Neural-network predictions for materials that may not exist (not calculations):

| compound | space group | system | theory | result |
|---|---|---|---|---|
| V3Sn3Pt2O18 | Cm | - | ML-r2SCAN meta-GGA | rms electron group velocity at EF 1.08 ×10⁵ m/s |
| hexagonal Nb4PtGeC2 | No. 187 | - | ML-r2SCAN meta-GGA | imaginary part of the interband dielectric function at 1.25 eV 38.2 |
| cubic LaAg3Si4O12 | No. 204 | - | ML-r2SCAN meta-GGA | solar absorptance αs (opaque) 83.0 % |
| zinc-blende MgTe | - | neutral Mg vacancy, Mg-rich | ML-r²SCAN+rVV10 | unrelaxed formation energy E_f 4.70 eV |